Fe1 Mn16 P15 in Im-3m / ML-GGA-PBEsol / bulk modulus K: 215 GPa
Co1 Nd1 Sb1 in P2₁3 / ML-r²SCAN / bulk modulus K: 80 GPa
Ca2ZnSbN in P4/mmm / ML-r²SCAN / bulk modulus K: 69 GPa
Au10 Ca1 Pt2 in P6₄22 / ML-r²SCAN / bulk modulus K: 141 GPa